Machine-learning estimates for materials that may not exist (not first-principles results).

| formula | symmetry | case | functional | remark | result |
|---|---|---|---|---|---|
| Zr₃N₂S (101̄0) surface | P6₃/mmc | - | ML-r2SCAN | - | specific surface energy 1.6 J/m^2 |
| Li2MgBr4 | Fmmm | - | ML-r²SCAN+rVV10 | - | predicted bandgap 5.1 eV |
| SiO₂/HfO₂ (amorphous, oxide dipole layer with Dy/B = 75/25) | - | - | ML-r2SCAN | a learned potential made the glass; this method failed a lab check; the HfO2 is largely crystalline | ΔVt -0.31 V |
| body-centered cubic Zn | - | dilute La dopant | ML-r2SCAN | - | enthalpy of dissolution of the solute from its elemental form 0.1 eV |
| intermetallic La₂NiRh | P3̄ | - | ML-r2SCAN | - | E_form -0.5 eV per atom |
| La₂Te₂O₉ | P1̄ | - | ML-r2SCAN | - | isotopically pure average lattice thermal conductivity at 300 K (r2SCAN, BTE) 2.8 W/(m·K) |
| Tl(0001) on TiC(110) (rock salt structure) | - | - | ML-r²SCAN+rVV10 | this method failed a lab check | work of separation (WoS) 1.9 J/m^2 |
| La₇Ga₃FeCo₂Ni | Pm | pair of Ga_Fe and Fe_Ga antisite defects, charge: 0 | ML-r2SCAN | - | close anti-site pair energy 0.1 eV |
| La3Ga4Ge4BO20 | P31 | - | ML-r²SCAN, quasi-harmonic to first order | - | r2SCAN-calculated average linear thermal expansivity at T = 300 K 4 ppm/K |
| Ge₉Br₆Cl₈F₄ | Cc | - | ML-HSE06 | - | predicted bandgap 4.0 eV |
| BiZnInF₆ (bismuth zinc indium fluoride) | P312 | - | ML-r2SCAN | - | predicted bandgap 3.5 eV |
| Sn5AgGa | P4/mmm | - | ML-r2SCAN | - | electrical resistivity at 300 K 20 μΩ·cm |
| Mg₃BeTe₄ (magnesium beryllium telluride) | P3m1 | (101̄2) surface | ML-r²SCAN+rVV10 | - | ionisation energy 5.8 eV |
| intermetallic Co₃ZrPb₂ | P6/mmm | - | ML-r2SCAN | - | predicted bandgap 0.0 eV |
| Pt₆Cu₅B (platinum copper boride) | Immm | (013) surface | ML-r2SCAN | - | vacuum work function 5.2 eV |
| LiRuGa2 | Fm-3m | (100) surface | ML-r2SCAN | - | vacuum work function 3.5 eV |